Estimates for ideal, clean interfaces

* ScRh₃(111) [Pm3̄m] on top of InSb(100) [F4̄3m]: ML-estimated r2SCAN+rVV10 (remark: this method failed a lab check: work of separation) W_sep 2.29 J m-2
* SrHg(110) [Pm3̄m] on top of CdZnTe₂(100) [P4̄m2] [zincblende (110)]: ML-estimated r2SCAN+rVV10 (remark: this method failed a lab check: work of separation) W_sep 1.11 J m-2
* TiSi₂(001) [Cmcm] on top of SrSn(010) [Cmcm]: ML-estimated r2SCAN+rVV10 W_sep 0.99 J m-2
* Ru(101̄1) [P6₃/mmc] on top of SiO₂(101) [I4̄2d]: ML-estimated r2SCAN+rVV10 (remark: this method failed a lab check: work of separation) W_sep 2.25 J m-2
* AlF₃(101̄4) [R3̄c] on top of TiNiSn(110) [F4̄3m]: ML-estimated r2SCAN+rVV10 W_sep 0.97 J m-2
* Pd(001) on SiO2(101) (α-cristobalite structure): ML-estimated r2SCAN+rVV10 (remark: this method failed a lab check: a work of adhesion's change between two substrates) W_sep 0.37 J m-2
* Pm-3m LuPd(110) on P-31m Li2ZrF6(10-10): ML-estimated r2SCAN+rVV10 (remark: this method failed a lab check: work of separation) W_sep 0.84 J m-2
* Ni₅Ge₃(110) [C2] on top of MoO₂(100) [P4₂/mnm]: ML-estimated r2SCAN+rVV10 W_sep 1.14 J m-2
* Fm-3m NbC(100) on Pa-3 PdSb2(110): ML-estimated r2SCAN+rVV10 W_sep 1.49 J m-2
* Pd₂₀Te₇(011̄2) [R3̄] on top of K₂HgO₂(001) [I4/mmm]: ML-estimated r2SCAN+rVV10 (remark: this method failed a lab check: work of separation) W_sep 0.55 J m-2
* I4/mcm Hf2Ge(112) on Pm-3m VRh3(110): ML-estimated r2SCAN+rVV10 W_sep 4.8 J m-2
* PdCu₃(100) [Pm3̄m] on top of PdGe(011) [Pnma]: ML-estimated r2SCAN+rVV10 W_sep 2.66 J m-2
* Ti₃Ge(101) [I4̄] on top of PdCoO₂(0001) [R3̄m]: ML-estimated r2SCAN+rVV10 W_sep 5.4 J m-2
* Ti(0001) [P6₃/mmc] on top of CaCl₂(110) [Pnnm]: ML-estimated r2SCAN+rVV10 (remark: this method failed a lab check: work of separation) W_sep 0.84 J m-2
* Pa-3 PdAs2(110) on I-42m Cu2CdSiTe4(001): ML-estimated r2SCAN+rVV10 (remark: this method failed a lab check: work of separation) W_sep 0.68 J m-2
* Sc₂S₃(001) [Fddd] on top of LaCuOSe(101) [P4/nmm]: ML-estimated r2SCAN+rVV10 W_sep 0.86 J m-2
* LaMg₃(100) [Fm3̄m] on top of Nb₃Sn(100) [Pm3̄n]: ML-estimated r2SCAN+rVV10 W_sep 2.63 J m-2
* Be(101̄1) [P6₃/mmc] on top of Hf₅Si₃(0001) [P6₃/mcm]: ML-estimated r2SCAN+rVV10 W_sep 3.17 J m-2
* Pnma NiSi(111) on F-43m TaRuSb(100): ML-estimated r2SCAN+rVV10 (remark: this method failed a lab check: work of separation) W_sep 3.09 J m-2
* VP(101̄0) [P6₃/mmc] on top of Ca₄Al₆O₁₃(100) [I4̄3m]: ML-estimated r2SCAN+rVV10 (remark: this method failed a lab check: work of separation) W_sep 0.75 J m-2
* Cmce Ga(001) on Fd-3m LuIr2(111): ML-estimated r2SCAN+rVV10 W_sep 3.5 J m-2
* Sc₂Se₃(001) [Fddd] on top of Na₂PtO₂(011) [Immm]: ML-estimated r2SCAN+rVV10 W_sep 0.84 J m-2
* Hf₅Si₃(101̄1) [P6₃/mcm] on top of Rb₂Se(110) [Fm3̄m]: ML-estimated r2SCAN+rVV10 (remark: this method failed a lab check: work of separation) W_sep 1.01 J m-2
* Ir(110) [Fm3̄m] on top of PdTe₂(0001) [P3̄m1]: ML-estimated r2SCAN+rVV10 W_sep 2.64 J m-2